# Learned estimates of DFT results for real and hypothetical materials (not first-principles results)

Calculations on C₂₂H₁₈CoTe₂O₁₀ (space group P1̄) with ML-r²SCAN+rVV10 yield an estimated energy gap of 1.38 eV.
With ML-r2SCAN, we obtain for a dilute Ru impurity in Zr (space group P6₃/mmc) a heat of solution ΔH_sol from the pure element of 0.43 eV.
With ML-r²SCAN+U+rVV10, we obtain for Cl6 In2 Mn1 Tl2 (space group C2/m) an estimated energy gap of 2.22 eV.
Calculations on a carbon monovacancy (VC) in Ag1 C6 F5 (space group Cmcm) (in the growth that favours it most) with ML-r²SCAN+rVV10 with HSE06 band edges (remark: further charges may be stable) yield a formation energy with the Fermi level at midgap of 2.54 eV.